Properties predicted by machine learning for known or invented materials (not first-principles results)

Crystal	Space group	Functional	Remark	Result
Mg5TiZn6	Cmmm	ML-r²SCAN	-	elastic constant (C11) 132 GPa
HfNb(VO4)3	P4/mmm	ML-r²SCAN	-	elastic constant (C44) 36.5 GPa
Cs2Ca2AgPCl8	P21	ML-r2SCAN+rVV10 and r2SCAN	-	electron polaron binding 141 meV
amorphous Bi80Ni20 oxide	-	ML-r2SCAN+rVV10	a learned potential made the glass	mean bond length 2.245 Å